Compound	Symmetry	Functional	Result
TiPtZn	Pa-3	ML-DFT (r2SCAN)	K0 171 GPa
K₂In₂GeSe₆	R32, No. 155	ML-r2SCAN+rVV10	modulus of rigidity (G) 9.9 GPa